Calculated results with some random noise added

Within approximate HSE06, La on Hf's site next to Mg on Hf's site in HfZrO4 (Pc) (an ordered alloy) (remark: the host may rearrange around Mg_Hf(+1); a lower state of Mg_Hf(+1) may be missing) is found to have a binding energy (attraction positive) for La_Hf(-1) + Mg_Hf(+1) → La_Hf–Mg_Hf(0) of 1.03 eV.
Within approximate HSE06, interstitial tungsten diffusion in C (Fd-3m) (diamond-cubic, charge 0) is found to have a migration barrier (in all three dimensions) of 3.76 eV.
Within approximate HSE06, substitutional S on the N site and Al at a site normally held by Ga side by side in wurtzite GaN is found to have a binding energy evaluated at mid-gap of 0.07 eV.
Mobile interstitial Sb with charge +3 in α-quartz SiO2 was studied in approximate r2SCAN (remark: The lowest form's or the saddle's largest moves, in the smaller cell and then in HSE06, add up to over 0.8 Å, so HSE06's value is less sure), where its migration enthalpy (along [0 0 1]) equals 0.57 eV.
B on C's site next to Sc on Si's site in 4H-SiC (P63mc) was studied in approximate HSE06 (remark: B_C–Sc_Si can rearrange into a lower defect), where its binding energy for E_F pinned at mid-gap equals -0.15 eV.